Rough figures, taken from calculations and perturbed at random.

Checked the approximate r²SCAN+rVV10 work per unit area to separate the interface into two free surfaces for Fd-3m HfW2(100) on Pnma BaCO3(101) (remark: this method failed a lab check: work of separation) and got about 1.3 J/m².
Going by approximate HSE06 hybrid DFT, the binding energy Eb (neutral defects, > 0 is attractive) for the F-In pair (F_N–In_Ga) in wurtzite GaN should be about 0.14 eV.
We report the approximate r2SCAN meta-GGA acceptor level (0/-1) above Ev for the Ta-Zr pair (Ta_Hf–Zr_Hf) in polar orthorhombic HfO2 (Pca2_1, orthorhombic) as 4.5 eV.
Next is the N-vacancy pair (N_P–V_P) in zincblende InP, where approximate HSE06 hybrid DFT puts the metastable double donor level (+2/+1) below Ec at about 0.72 eV.
What does approximate HSE06 hybrid DFT give for the metastable double donor level (+2/+1) below Ec of the Al-S pair (Al_Hf–S_O) in baddeleyite-type HfO2 (remark: a level of Al_Hf–S_O may be missing)? 4.30 eV.
The approximate HSE06 hybrid DFT functional places the acceptor level (0/-1) above Ev for Ca on La's site next to Ca on La's site in rhombohedral LaAlO3 (R-3c) at -0.18 eV.
The approximate HSE06 hybrid DFT value of the transition level (+5/+4) above Ev for the N-Si pair (N_O–Si_Hf) in baddeleyite-type HfO2 (remark: N_O–Si_Hf(+5) can rearrange into a lower defect; N_O–Si_Hf(+4) has rearranged away from the named sites) is 0.43 eV.
Within the approximate r2SCAN meta-GGA approximation, the impurity-induced band-offset change (Ge minus Si) for the Ge/Si(001) heterojunction with O incorporated interstitially at the interface (0.84 × 10¹⁴ atoms per square centimeter) (remark: a nearly equal site gives another shift) takes the value about -0.01 eV.
Going by approximate HSE06 hybrid DFT, the binding energy Eb (neutral defects, > 0 is attractive) for the C-F pair (C_i–F_i) in 4H-SiC (remark: the host may rearrange around C_i–F_i(0)) should be 3.76 eV.
